Machine-learning estimates, not calculations

| Compound | Method | Work of separation [J/m²] |
|---|---|---|
| P63/mmc Cd(0001) on Fm-3m PtIn2(110) | ML-estimated r²SCAN+rVV10 | 1.3 |
| tetragonal CoPt(100) on orthorhombic Ru₂Si(100) | ML-estimated r²SCAN+rVV10 | 5 |